Surrogate-model predictions for real and hypothetical materials

With an ML model of a dielectric-dependent hybrid with spin–orbit coupling, we obtain for the β-AlIn₀.₅Ga₀.₅O₃/β-Al₀.₇₅Ga₁.₂₅O₃ heterojunction (substrate: β-Al₀.₇₅Ga₁.₂₅O₃(−201)) (remark: this method failed a lab check) a hole barrier from the first layer into the second of 0.44 eV.

Calculations on the β-Al₁.₅Ga₀.₅O₃/β-Al₁.₂₅Ga₀.₇₅O₃ heterojunction (substrate: β-Al₁.₂₅Ga₀.₇₅O₃(−201)) with an ML model of a dielectric-dependent hybrid with spin–orbit coupling (remark: this method failed a lab check) yield a hole barrier from the first layer into the second of -0.09 eV.

Calculations on PbSn0.25Ti0.75O3/NaNb0.75Sb0.25O3 on SrTiO3(001) with an ML model of a dielectric-dependent hybrid with spin–orbit coupling (remark: this method failed a lab check) yield a hole barrier from the first layer into the second of 1.33 eV.

Calculations on the LaScO₃/SrZr₀.₇₅Hf₀.₂₅O₃ heterojunction (substrate: KTaO₃(001)) with an ML model of a dielectric-dependent hybrid with spin–orbit coupling (remark: this method failed a lab check) yield a hole barrier from the first layer into the second of 0.54 eV.

With an ML model of a dielectric-dependent hybrid with spin–orbit coupling, we obtain for the La₀.₅Bi₀.₅InO₃/NaSbO₃ heterojunction (substrate: KTaO₃(001)) (remark: this method failed a lab check) a hole barrier from the first layer into the second of 1.38 eV.

With an ML model of a dielectric-dependent hybrid with spin–orbit coupling, we obtain for the LaScO₃/K₀.₅Na₀.₅SbO₃ heterojunction (substrate: KTa₀.₂₅Sb₀.₇₅O₃(001)) (remark: this method failed a lab check) a hole barrier from the first layer into the second of 0.58 eV.

With an ML model of a dielectric-dependent hybrid with spin–orbit coupling, we obtain for the SrSn₀.₂₅Ti₀.₇₅O₃/BaZr₀.₇₅Sn₀.₂₅O₃ heterojunction (substrate: BaZr₀.₇₅Sn₀.₂₅O₃(001)) (remark: this method failed a lab check) a hole barrier from the first layer into the second of 0.61 eV.

With an ML model of a dielectric-dependent hybrid with spin–orbit coupling, we obtain for the NaNbO₃/BiAl₀.₂₅Sc₀.₇₅O₃ heterojunction (substrate: PbTiO₃(001)) (remark: this method failed a lab check) a hole barrier from the first layer into the second of -0.86 eV.

With an ML model of a dielectric-dependent hybrid with spin–orbit coupling, we obtain for the β-Al₀.₅In₀.₂₅Ga₁.₂₅O₃/β-Al₀.₅In₀.₅GaO₃ heterojunction (substrate: β-Ga₂O₃(−201)) (remark: this method failed a lab check) a hole barrier from the first layer into the second of -0.26 eV.

Calculations on NaTaO3/La0.5Y0.5Ga0.25Sc0.75O3 on NdScO3(001) with an ML model of a dielectric-dependent hybrid with spin–orbit coupling (remark: this method failed a lab check) yield a hole barrier from the first layer into the second of 0.00 eV.

Calculations on the Ba₀.₅Pb₀.₅SnO₃/Ba₀.₅Ca₀.₅SnO₃ heterojunction (substrate: KTa₀.₇₅Nb₀.₂₅O₃(001)) with an ML model of a dielectric-dependent hybrid with spin–orbit coupling (remark: this method failed a lab check) yield a hole barrier from the first layer into the second of 0.81 eV.

Calculations on the La₀.₅Bi₀.₅Al₀.₂₅Sc₀.₇₅O₃/YLuO₃ heterojunction (substrate: SrHfO₃(001)) with an ML model of a dielectric-dependent hybrid with spin–orbit coupling (remark: this method failed a lab check) yield a hole barrier from the first layer into the second of 0.15 eV.

Calculations on the β-Al₀.₇₅Ga₁.₂₅O₃/β-Al₀.₅In₀.₂₅Ga₁.₂₅O₃ heterojunction (substrate: β-Al₀.₂₅In₀.₂₅Ga₁.₅O₃(001)) with an ML model of a dielectric-dependent hybrid with spin–orbit coupling (remark: this method failed a lab check) yield a hole barrier from the first layer into the second of -0.08 eV.

With an ML model of a dielectric-dependent hybrid with spin–orbit coupling, we obtain for the KTaO₃/Ca₀.₅Pb₀.₅SnO₃ heterojunction (substrate: SrSnO₃(001)) (remark: this method failed a lab check) a hole barrier from the first layer into the second of -0.65 eV.

Calculations on the Ba₀.₅Pb₀.₅TiO₃/BiGa₀.₂₅Sc₀.₇₅O₃ heterojunction (substrate: LaScO₃(001)) with an ML model of a dielectric-dependent hybrid with spin–orbit coupling (remark: this method failed a lab check) yield a hole barrier from the first layer into the second of -0.07 eV.

With an ML model of a dielectric-dependent hybrid with spin–orbit coupling, we obtain for KTaO3/Sr0.5Pb0.5HfO3 on BaSnO3(001) (remark: this method failed a lab check) a hole barrier from the first layer into the second of -0.66 eV.